Properties predicted by machine learning for real and hypothetical materials (not calculations):

formula & symmetry & system & method & remark & result \\
\hline
Al$_{6}$Fe$_{10}$B(10$\bar{1}$2) & P$\bar{3}$1m, no. 162 & - & ML-DFT-r2SCAN & - & E$_{vac}$ − E$_{F}$ 4.4 eV \\
BaSnO3/KTa0.75Nb0.25O3 on LaSc0.25In0.75O3(001) & - & - & an ML model of a dielectric-dependent hybrid with spin–orbit coupling & this method failed a lab check & CBO (KTa$_{0.75}$Nb$_{0.25}$O$_{3}$ − BaSnO$_{3}$) 0.5 eV \\
SiSb$_{5}$PSe$_{4}$O$_{6}$ & C2/m, no. 12 & - & ML-r2SCAN+rVV10 & - & K$_{0}$ 28 GPa \\
InAgTeSe & R3m, no. 160 & neutral Se vacancy defect, Se-rich conditions & ML-r2SCAN+rVV10 & - & E$_{f}$ 1.9 eV \\
amorphous Zr50La37Si13 oxynitride with 13% N & - & - & ML-r2SCAN+rVV10 & a learned potential made the glass & formation energy relative to the pure elements -3.4 eV atom⁻¹ \\
two-layer InOCl slab & - & - & ML-r2SCAN+rVV10 & this method failed a lab check & W$_{sep}$ 0.21 J/m² \\
SiO$_{2}$/HfO$_{2}$ (amorphous, oxide dipole layer with Rb/Sr = 75/25) & - & - & ML-DFT-r2SCAN & a learned potential made the glass; this method failed a lab check; the HfO2 is largely crystalline & threshold-voltage change (ΔV$_{TH}$) -2.01 V \\
R-3m RbTbS2(10-14) on R-3m RbYS2(10-14) & - & - & ML-r2SCAN+rVV10 & this method failed a lab check & ideal work of separation 1.0 J/m² \\
a-Mg$_{0.47}$Si$_{0.47}$Ti$_{0.06}$O$_{1.53}$ & - & - & ML-DFT-r2SCAN & a learned potential made the glass & energy of formation (E$_{form}$) -2.9 eV atom⁻¹ \\
Pt$_{7}$Ni$_{6}$Cu$_{7}$ & P$\bar{1}$, no. 2 & - & ML-DFT-r2SCAN & - & predicted bandgap 0.0 eV \\
ScV2Fe9 & R-3m & - & ML-DFT-r2SCAN & - & plasma energy 3.0 eV \\
Rb$_{2}$Sb$_{2}$OF$_{10}$ & P2/c, no. 13 & - & ML-DFT-HSE06 & - & predicted bandgap 6.0 eV \\